a-Al₂O₃–largely disordered Zr₃Cu interface
functional: ML-DFT (r2SCAN)
remark: a learned potential made the glass; this method failed a lab check
effective work function (EWF): 3.7 eV

K₂BaRe₃PdSe₇ (P4₁22, #91)
functional: ML-DFT (r2SCAN)
optical dielectric constant calculated with r2SCAN: 7.8

Na₂TiP₂ (101) (Ibam, #72)
functional: an ML model of the study of adsorption in HSE06+D4 (starting from r2SCAN+rVV10's structures)
CO adsorption energy (HSE06+D4): -0.8 eV

amorphous Hf5As68S27
functional: ML-r2SCAN with HSE06's shift
remark: a learned potential made the glass; this method failed a lab check
predicted E_Tauc: 1.2 eV

FrCs2Rb3H6 (P-1), neutral Rb vacancy, Rb-rich
functional: ML-r2SCAN+rVV10
E_form: 2.0 eV

In2WN4 (I-4)
functional: ML-hybrid DFT (HSE06)
high-frequency relative permittivity: 6.2

Y₇IrI₁₂ (R3̄, #148)
functional: ML-r2SCAN+rVV10
effective mass of electrons: 2.7 m0

Ti(0001) in contact with rutile-type SiO₂(110)
functional: ML-r2SCAN+rVV10 with HSE06 band edges
Φ_Bn: 3.3 eV